Rough figures, taken from calculations and perturbed at random

With approximate HSE06, we obtain for the Ba_Hf-N_O complex in baddeleyite-type HfO2 a -1/-3 charge-state transition energy above the VBM of 3.42 eV.
With approximate HSE06, we obtain for Cl replacing an O atom next to Hf in place of one Al atom in α-Al2O3 (remark: Cl_O–Hf_Al(0) has rearranged away from the named sites; the host may rearrange around Cl_O–Hf_Al(0); the host may rearrange around Cl_O–Hf_Al(-2)) an energy of the 0/-2 transition above the valence band top of 8.48 eV.
Calculations on the Sc_Mg substitutional defect in the first coordination shell of the Ti-on-Mg substitution in rock-salt MgO with approximate HSE06 yield a +3/+2 charge-state transition energy above the VBM of 2.55 eV.
Calculations on a nearest-neighbor pair of a F atom at an interstitial site and an In vacancy in bixbyite In2O3 with approximate HSE06 (remark: v_In–F_i(-2) can rearrange into a lower defect; the host may rearrange around v_In–F_i(-2); v_In–F_i(-4) may not be converged; v_In–F_i can rearrange into a lower defect; at or just beyond a band edge in HSE06) yield a thermodynamic charge transition level (-2/-4) from the valence band of 2.76 eV.
Calculations on the Sn_Si-V_Si complex in silicon with approximate HSE06 yield a 0/-1 charge-state transition energy above the VBM of 0.97 eV.
Calculations on the N_O substitutional defect in the first coordination shell of a single F atom replacing O in rhombohedral LaAlO3 [R-3c] with approximate HSE06 (remark: the host may rearrange around F_O–N_O(+2)) yield a transition level above valence band (+2/+1) of 1.77 eV.
Calculations on a single F atom replacing O with a single O interstitial as its nearest neighbour in monoclinic Ga2O3 with approximate HSE06 (remark: the host may rearrange around F_O–O_i(+1); F_O–O_i(-1) has rearranged away from the named sites) yield a location of ε(+1/-1) above the valence band edge of 1.37 eV.
With approximate HSE06, we obtain for Mg substituting for Hf paired with Si at a Hf site in Hf0.5Zr0.5O2 in hafnia's polar orthorhombic form, with Hf and Zr in alternate (001) planes (remark: some electrons of Mg_Hf–Si_Hf(-4) may be the host's own; Mg_Hf–Si_Hf(-4) may not be converged) a -2/-4 thermodynamic level (from VBM) of 5.45 eV.
With approximate HSE06, we obtain for B in place of one Si atom in 3C-SiC a transition level above valence band (0/-1) of 0.64 eV.
Calculations on Si on In's site next to a vacancy of P in zinc-blende InP with approximate HSE06 yield a +3/+2 level, VBM-referenced of -0.2 eV.
Calculations on the F monovacancy as a nearest neighbour of a vacant F site in fluorite CaF2 with approximate HSE06 (remark: at or just beyond a band edge in HSE06) yield a -1/-2 thermodynamic level (from VBM) of 9.6 eV.
With approximate HSE06, we obtain for a H interstitial in zinc-blende GaP a +1/-1 level relative to the VBM of 1.5 eV.
Calculations on the Ca_Ga-Li_i pair in wurtzite GaN with approximate HSE06 yield a ε(+1/0) − E_V of 0.61 eV.
Calculations on Mg on the B site paired with a vacancy on the N site in c-BN with approximate HSE06 yield a transition level above valence band (+1/0) of 0.85 eV.
Calculations on the Ga_Cd-H_i pair in zinc-blende CdTe [F-43m] with approximate HSE06 yield a +2/0 thermodynamic level (from VBM) of 0.48 eV.
With approximate HSE06, we obtain for C on the Si sublattice in the first coordination shell of the Ge-on-Si substitution in β-Si3N4 a ε(-1/-2) referenced to the valence band edge of 4.07 eV.
With approximate HSE06, we obtain for Zn at a site normally held by Sn as a nearest neighbour of substitutional Sb on the Sn site in rutile SnO2 [P42/mnm] a position of the +1/0 level above the VBM of 0.81 eV.
With approximate HSE06, we obtain for one Be atom in place of a host Ga atom in the first coordination shell of a vacant As site in zinc-blende GaAs [F-43m] (remark: the host may rearrange around Be_Ga–v_As(-2)) a 0/-2 level relative to the VBM of 1.11 eV.
With approximate HSE06, we obtain for P occupying one Se site next to Ta substituting for W in 2H-WSe2 a -1/-2 thermodynamic level (from VBM) of 0.88 eV.
With approximate HSE06, we obtain for H at an interstitial site next to C on the O sublattice in monoclinic ZrO2 (remark: C_O–H_i(+7) may not be converged; C_O–H_i(+5) may not be converged) a ε(+7/+5) − E_V of 1.66 eV.
Calculations on As on Si's site next to P on Si's site in alpha-quartz SiO2 [P3221] with approximate HSE06 (remark: the host may rearrange around As_Si–P_Si(0); the host may rearrange around As_Si–P_Si(-2)) yield a transition level for 0/-2 relative to the VBM of 6.76 eV.
With approximate HSE06, we obtain for the La-on-Hf substitution with La occupying one Hf site as its nearest neighbour in HfSiO4 [I41/amd] a 0/-1 ionization level above the VBM of 0.61 eV.
With approximate HSE06, we obtain for As on Si's site next to a vacancy of Si in zinc-blende SiGe [F-43m] (an ordered alloy) (remark: As_Si–v_Si(+1) can rearrange into a lower defect; As_Si–v_Si(0) can rearrange into a lower defect) a +1/0 charge-state transition energy above the VBM of 0.49 eV.
Calculations on a single Mg atom replacing Al adjacent to a single N vacancy in w-AlN with approximate HSE06 yield a transition level above valence band (+1/0) of 1.14 eV.
With approximate HSE06, we obtain for Ag on Zn's site next to Na on Zn's site in zinc-blende ZnS [F-43m] (remark: the host may rearrange around Ag_Zn–Na_Zn(+1)) a +1/0 thermodynamic level (from VBM) of -0.14 eV.
With approximate HSE06, we obtain for a complex of the Ta_W substitutional defect and the V_W defect at nearest-neighbour separation in 2H-WS2 [P63/mmc] (remark: Ta_W–v_W(-3) may not be converged) a -2/-3 level, VBM-referenced of 1.82 eV.
With approximate HSE06, we obtain for a single Te atom replacing As with the Te_As substitutional defect as its nearest neighbour in cubic AlAs (remark: the host may rearrange around Te_As–Te_As(0)) an energy of the +2/0 transition above the valence band top of 1.74 eV.
Calculations on a V_O vacancy in bixbyite Y2O3 with approximate HSE06 yield an energy of the 0/-1 transition above the valence band top of 5.33 eV.
With approximate HSE06, we obtain for a complex of a V_Se vacancy and a missing zinc atom in sphalerite ZnSe a ε(0/-2) above the valence band maximum of 2.34 eV.
With approximate HSE06, we obtain for the F_O-Li_Zn complex in InGaZnO4 [P2/m] (an ordered alloy) a location of ε(+1/0) above the valence band edge of -0.09 eV.